VRh6Sb (space group P4/mmm, #123) by ML-r2SCAN meta-GGA → average acoustic velocity 3.67 km/s
scheelite-type NaNdW2O8 (space group I-4, #82) by ML-r2SCAN meta-GGA → average acoustic velocity 2.51 km/s
Sr3AgAl3 (space group C2/m, #12) by ML-r2SCAN meta-GGA → average acoustic velocity 2.38 km/s
Ca2Y9Cu12Ni6Pt2 (space group R3m, #160) by ML-r2SCAN meta-GGA → average acoustic velocity 2.40 km/s
La3Rh2Al2Ge4 (space group Immm, #71) by ML-r2SCAN meta-GGA → average acoustic velocity 3.09 km/s
La3Dy2Pd3In (space group P-3, #147) by ML-r2SCAN meta-GGA → average acoustic velocity 1.68 km/s
MnAl(PO4)2 (space group P-1) by ML-r2SCAN+U → average acoustic velocity 4.64 km/s
Ti4BBi (space group P21/m, #11) by ML-r2SCAN meta-GGA → average acoustic velocity 3.24 km/s
Sr2PtAuN (space group P4/mmm, #123) by ML-r2SCAN meta-GGA → average acoustic velocity 2.27 km/s
CaLa4Y3Te8 (space group R-3m, #166) by ML-r2SCAN+rVV10 → average acoustic velocity 2.35 km/s
Ni2RhSbO6 (space group P21/c, #14) by ML-r2SCAN meta-GGA → average acoustic velocity 4.12 km/s
Bi3Te6S2 (space group R-3m, #166) by ML-r2SCAN+rVV10 → average acoustic velocity 1.52 km/s
C11H17Cl3O4 (space group P21) by ML-r2SCAN meta-GGA → average acoustic velocity 2.07 km/s
ordered FeSn0.0625Si0.9375O3 (space group P1, #1) by ML-r2SCAN+U → average acoustic velocity 3.77 km/s
FeAuBi2 (space group P-3m1, #164) by ML-r2SCAN meta-GGA → average acoustic velocity 1.48 km/s
La2CuTe (space group Cmcm) by ML-r2SCAN+rVV10 → average acoustic velocity 2.03 km/s
Y3ScRu4 (space group P4/mmm, #123) by ML-r2SCAN meta-GGA → average acoustic velocity 2.86 km/s
K2CuAuS4 (space group Amm2, #38) by ML-r2SCAN meta-GGA → average acoustic velocity 1.79 km/s
Sr2Ca14Co4CuAg7 (space group Pmmm, #47) by ML-r2SCAN meta-GGA → average acoustic velocity 2.24 km/s
Ir2Pd6As3 (space group P-62m) by ML-r2SCAN meta-GGA → average acoustic velocity 1.97 km/s
Tb2ThS5 (space group Pnma, #62) by ML-r2SCAN meta-GGA → average acoustic velocity 2.83 km/s
Co3Ge2 (space group R-3m, #166) by ML-r2SCAN meta-GGA → average acoustic velocity 3.55 km/s
ZnSbAlSe4 (space group I-4, #82) by ML-r2SCAN meta-GGA → average acoustic velocity 1.91 km/s
Sr2IrZn (space group Amm2, #38) by ML-r2SCAN meta-GGA → average acoustic velocity 2.01 km/s